Estimates from a network trained on simulations for known or invented materials:

CaGeSiO5 in C2/c, Sb atom occupying a Ge lattice site
functional: ML-r2SCAN with HSE06 band edges
remark: further charges may be stable
(0/+) defect level above the top of the valence band: 4.58 eV